Predictions of a model fitted to DFT for materials that may not exist

When the AlSb0.0625As0.9375/Al0.3125In0.6875As interface (substrate: In0.75Al0.25As(001)) is calculated with ML-HSE06 + SOC (remark: this method failed a lab check), the conduction-band offset (In0.6875Al0.3125As minus AlAs0.9375Sb0.0625) is -0.38 eV.
We ran ML-r2SCAN on Ba6ScCo2SiO12 (space group #2) and found that its effective mass of holes is 14.1 m_0.
When a (100)-oriented Ag2InSiTe4 surface (space group #42) is calculated with ML-r²SCAN+rVV10, the work function Φ is 4.68 eV.
When bilayer Nb2NS2 is calculated with ML-r²SCAN+rVV10 (remark: this method failed a lab check), the energy per unit area required to separate the layers is 0.369 J/m2.
When GaN (110) [F-43m] with a XeF2 (101) [I4/mmm] overlayer is calculated with ML-r²SCAN+rVV10 with HSE06 band edges, the valence-band offset (XeF2 minus GaN) is -0.95 eV.
We ran ML-HSE06 on a (1-11)-oriented La3YSc3AlO12 surface (space group #1) (from the bulk band edges) and found that its ionization potential (IP) is 6.88 eV.
We ran ML-r²SCAN+rVV10 with HSE06 band edges on OsAs2 (010) [Pnnm] with a Ge (111) [Fd-3m] overlayer and found that its valence-band offset (Ge minus OsAs2) is 0.97 eV.
We ran ML-r2SCAN on a dilute Zn solute in V (space group Im-3m) and found that its impurity solution energy relative to its pure element is -0.05 eV.
When the AlIr/a-SiO2 interface is calculated with ML-r2SCAN (remark: a learned potential made the glass; this method failed a lab check), the effective metal work function is 4.14 eV.
We ran ML-r2SCAN on the BaCr/a-HfSiO4 interface (remark: a learned potential made the glass; this method failed a lab check) and found that its effective metal work function is 3.64 eV.
We ran ML-r²SCAN+rVV10 on P-3m1 Ag2F(01-11) on Pm-3m RuAl(111) (remark: this method failed a lab check) and found that its work per unit area to separate the interface into two free surfaces is 2.55 J/m2.
We ran ML-r²SCAN+rVV10 with HSE06 band edges on monolayer GaSe on NbSe2 (remark: this method failed a lab check) and found that its φ_Bn is 2.16 eV.
We ran ML-r²SCAN+rVV10 on lithium bismuth telluride (LiBiTe2) (space group #166) and found that its modulus of elasticity in shear is 21.1 GPa.
We ran ML-r²SCAN+rVV10 on amorphous Si17Se67S16 (remark: a learned potential made the glass) and found that its ρ is 3.43 g/cm3.
We ran an ML model of the study of adsorption in HSE06+D4 (starting from r²SCAN's structures) on the (11-20) face of V-Mn-Ga compound VMnGa (space group #194) and found that its HSE06+D4 adsorption energy of oxygen is -1.87 eV.
When ordered K1.5Rb1.5Fe4CuBr16 (space group #9) is calculated with ML-r²SCAN+U+rVV10, the effective mass of holes is 13.3 m_0.
When the point defect H_i in thallium tantalum sulfide (TlTaS3) (space group #62) is calculated with ML-r²SCAN with HSE06 band edges (remark: further charges may be stable), the ε(+1/0) − E_v is 1.10 eV.
When the (10-12) face of calcium palladium silicide (CaPdSi) (space group #187) is calculated with ML-r2SCAN, the surface energy is 0.98 J/m2.
We ran ML-HSE06 on a learned potential's paths on Ca migration by the interstitial mechanism in Ca2Ti3O8 (space group P4332) (charge: 2, path: the easiest) and found that its migration energy is 1.41 eV.
When the (111) surface of Ti2Ni21Ge3C12 (space group C2/m) is calculated with ML-r2SCAN, the surface energy is 1.54 J/m2.
We ran ML-r²SCAN on a learned potential's paths on Va_O migration in calcium dysprosium rhodium oxide (Ca3DyRhO6) (space group #167) (ion charge: -2, path: the easiest) and found that its migration energy is 0.81 eV.
When TiZn2Co8Ni2O21 (space group #12) (at 300 kelvin) is calculated with ML-r²SCAN+U+rVV10, the k_L (no isotope scattering) is 22.1 W/(m·K).
When the PdCu3/4H-SiC (0001) metal-semiconductor junction is calculated with ML-r²SCAN with HSE06 band edges (remark: this method failed a lab check), the φ_Bn is 1.64 eV.
When Sb (0001) bonded to W5Si3-structured Mo5Si3 (101) is calculated with ML-r²SCAN+rVV10 (remark: this method failed a lab check), the reversible work per unit area to separate the interface into two free surfaces is 1.73 J/m2.
When the point defect Va_Lu⁰ in lutetium titanium oxide (Lu24Ti2O35) (space group #2) (Lu-rich limit) is calculated with ML-r2SCAN, the defect formation energy is 2.47 eV.
We ran ML-r2SCAN on i-MAX Lu2Mo4Ga3C3 and found that its E_form is -0.43 eV/atom.
When monolayer phosphorene on Pd(111) is calculated with ML-r²SCAN+rVV10 with HSE06 band edges (remark: this method failed a lab check), the φ_Bn is 0.50 eV.
We ran ML-HSE06 + SOC on the InP/In0.75Al0.25As0.875P0.125 interface (substrate: GaSb(001)) (remark: this method failed a lab check) and found that its conduction-band offset (In0.75Al0.25As0.875P0.125 minus InP) is -0.09 eV.
We ran ML-r2SCAN on TbGdY4As6 (space group I4/mmm) and found that its E_form is -1.78 eV/atom.
When LuOCl in bilayer form is calculated with ML-r²SCAN+rVV10 (remark: this method failed a lab check), the energy per unit area required to separate the layers is 0.295 J/m2.
We ran ML-r²SCAN+rVV10 on KNbSi2O7 (space group #1) and found that its electron effective mass is 4.3 m_0.
We ran ML-r²SCAN with HSE06 band edges on the point defect Si_B in α-lanthanum metaborate (Δμ at the growth limit of lowest defect ΔH_f) (remark: further charges may be stable) and found that its midgap formation energy is 1.19 eV.